# Surrogate-model predictions for known or invented materials (not calculations)

formula  space group  method  bulk modulus B0 [GPa]
Ba3In2(PO4)4  P21/c  ML-r2SCAN  68
V4Co3Si2Os3  R-3m  ML-r2SCAN  268
Ca2Zn12Ga5  R-3m  ML-r2SCAN  74
MgGaVO4  P4122  ML-r²SCAN+U+rVV10  197